Estimated by a model fitted to DFT

crystal & theory & remark & ideal work of separation (W$_{sep}$) [J m-2] \\
\hline
TlErS$_2$(0001) [R-3m] deposited on AgAlSe$_2$(101) [I-42d] & ML-r2SCAN+rVV10 & - & 0.25 \\
CaF$_2$(111) [Fm-3m] deposited on Li$_2$S(111) [Fm-3m] & ML-r2SCAN+rVV10 & - & 1.01 \\
I41/amd Zr9S2(001) on I4/mmm Ca4P2O(001) & ML-r2SCAN+rVV10 & this method failed a lab check: work of separation & 1.76 \\
I4/mmm NbPd3(001) on I-42m Cu2ZnGeSe4(001) & ML-r2SCAN+rVV10 & this method failed a lab check: work of separation & 2.25 \\
PrHg(100) [Pm-3m] deposited on LuMg(110) [Pm-3m] & ML-r2SCAN+rVV10 & - & 2.04 \\
BiAlO$_3$(11-20) [R3c] deposited on YAlO$_3$(100) [Pnma] & ML-r2SCAN+rVV10 & - & 3.46 \\
I4/mmm TiAl3(112) on P63/mmc WS2(0001) & ML-r2SCAN+rVV10 & this method failed a lab check: work of separation & 0.63 \\
TiSe$_2$(0001) [P-3m1] deposited on BaAgSb(10-12) [P6$_3$/mmc] & ML-r2SCAN+rVV10 & this method failed a lab check: work of separation & 0.76 \\
Fe$_2$B(101) [I4/mcm] deposited on Hf$_3$AlN(001) [Cmcm] & ML-r2SCAN+rVV10 & - & 3.92 \\
TaRu(110) [P4/mmm] deposited on AuSn(10-10) [P6$_3$/mmc] & ML-r2SCAN+rVV10 & - & 2.73 \\
HfRu(111) [Pm-3m] deposited on Mg$_2$Ge(111) [Fm-3m] & ML-r2SCAN+rVV10 & this method failed a lab check: work of separation & 3.57 \\
Pd(110) [Fm-3m] deposited on Ti$_2$N(111) [P4$_2$/mnm] & ML-r2SCAN+rVV10 & - & 4.81 \\